Values estimated by a neural network for materials that may not exist (not simulated directly):

* Sr$_{3}$ZnTiWO$_{9}$ [P6$_{3}$mc, no. 186]: ML-r²SCAN effective g$_{33}$ along the optimum direction 18 mV m/N
* Bi2SeO6 [Aea2]: ML-r²SCAN effective g$_{33}$ along the optimum direction 52 mV m/N
* Ag$_{2}$Ge$_{4}$AsPO$_{4}$ [Cm, no. 8]: ML-r²SCAN effective g$_{33}$ along the optimum direction 130 mV m/N
* Cs$_{3}$(NH$_{3}$)$_{4}$Cl$_{3}$ [I$\bar{4}$3d, no. 220]: ML-r²SCAN effective g$_{33}$ along the optimum direction 83 mV m/N
* Dy$_{6}$CdSi$_{2}$S$_{14}$ [P3, no. 143]: ML-r²SCAN effective g$_{33}$ along the optimum direction 172 mV m/N
* Pb$_{2}$MnBaS$_{4}$ [I$\bar{4}$, no. 82]: ML-r²SCAN and HSE06 effective g$_{33}$ along the optimum direction 100 mV m/N
* LuIn(PO4)2 [I-4m2]: ML-r²SCAN effective g$_{33}$ along the optimum direction 10 mV m/N
* ZrVO4 [Pmn21]: ML-r²SCAN+U and HSE06 effective g$_{33}$ along the optimum direction 22 mV m/N
* Cu$_{2}$AlGaTe$_{2}$Se$_{2}$ [C2, no. 5]: ML-r²SCAN+rVV10 and r²SCAN effective g$_{33}$ along the optimum direction 6 mV m/N
* CuAlCr$_{4}$S$_{8}$ [Cm, no. 8]: ML-r²SCAN and HSE06 effective g$_{33}$ along the optimum direction 8 mV m/N
* CaZnSSe [P63mc]: ML-r²SCAN effective g$_{33}$ along the optimum direction 101 mV m/N
* Al2TeSe2 [R3m]: ML-r²SCAN+rVV10 and r²SCAN effective g$_{33}$ along the optimum direction 50 mV m/N